These calculated values have been blurred a little, so none is exact.

What does approximate HSE06 hybrid DFT give for the transition level below conduction band (+1/0) of B on C's site next to interstitial C in C (Fd-3m)? 4.48 eV.
Applied to a B dopant on a Si site neighboring a C dopant on a N site in β-trisilicon tetranitride, approximate HSE06 hybrid DFT gives the transition level below conduction band (+1/0) as 4.82 eV.
For a system consisting of a La dopant on a Zr site neighboring a Ta dopant on a Zr site in m-zirconium oxide, the approximate HSE06 hybrid DFT transition level below conduction band (+1/0) is 4.40 eV.
This section concerns Lu on Hf's site next to a vacancy of O in monoclinic HfO2 (P21/c) (remark: at or just beyond a band edge in HSE06), whose transition level below conduction band (-2/-3) in approximate HSE06 hybrid DFT is 0.51 eV.
For a Ga dopant on a Zr site neighboring a Nb dopant on a Zr site in baddeleyite (zirconium oxide), the transition level below conduction band (0/-1) expected from approximate HSE06 hybrid DFT is 1.05 eV.
The predicted transition level below conduction band (-1/-3) for a C dopant on an Al site in alpha-aluminium oxide (R3̄c) (remark: the host may rearrange around C_Al(-3)), using approximate HSE06 hybrid DFT, is about 2.50 eV.
The entry for interstitial N next to interstitial N in monoclinic HfO2 (P21/c) (remark: the host may rearrange around N_i–N_i(-4); N_i–N_i(-4) may not be converged) records the approximate HSE06 hybrid DFT transition level below conduction band (-2/-4) as about 1.17 eV.
Approximate HSE06 hybrid DFT | a Ga dopant on an Al site neighboring a N monovacancy in wurtzite aluminium nitride | transition level below conduction band (+3/+2) | about 4.94 eV
The entry for a Ti dopant on an Al site neighboring an Y dopant on an Al site in α-aluminium oxide records the approximate HSE06 hybrid DFT transition level below conduction band (+1/0) as about 3.80 eV.
Note on a S dopant on an O site in β-gallia (C2/m): transition level below conduction band (+2/0) with approximate HSE06 hybrid DFT is 2.46 eV.
[approximate HSE06 hybrid DFT] The transition level below conduction band (0/-1) for a Ga dopant on an Al site neighboring an O monovacancy in alpha-aluminium oxide is 0.7 eV.
The predicted transition level below conduction band (+2/0) for interstitial H neighboring interstitial H in rhombohedral lanthanum aluminum oxide, using approximate HSE06 hybrid DFT, is about 2.0 eV.
The predicted transition level below conduction band (+3/+1) for an Y dopant on a Sn site neighboring an O monovacancy in α-stannous oxide (P4/nmm) (remark: Y_Sn–v_O(+3) has rearranged away from the named sites; Y_Sn–v_O(+1) has rearranged away from the named sites), using approximate HSE06 hybrid DFT, is 0.67 eV.
The value we adopt for the approximate HSE06 hybrid DFT transition level below conduction band (-1/-3) of interstitial N in wurtzite AlN (P63mc) is 1.0 eV.
The transition level below conduction band (+1/0) obtained with approximate HSE06 hybrid DFT for a Sc dopant on a Mg site neighboring a Sc dopant on a Mg site in rock-salt magnesia is 0.52 eV.
In the case of an Y dopant on a Sn site neighboring interstitial H in alpha-stannous oxide (P4/nmm) (remark: at or just beyond a band edge in HSE06), the transition level below conduction band (+2/0) from approximate HSE06 hybrid DFT is about 0.6 eV.
The transition level below conduction band (+2/0) for a Si dopant on an Al site neighboring interstitial H in zinc-blende aluminium arsenide (F4̄3m), according to approximate HSE06 hybrid DFT, is 1.82 eV.
For reference, the approximate HSE06 hybrid DFT transition level below conduction band (0/-2) for a Cl dopant on a Te site neighboring a P dopant on a Te site in zinc telluride (ZnTe) (F4̄3m) (remark: the host may rearrange around Cl_Te–P_Te(-2)) is about -0.11 eV.
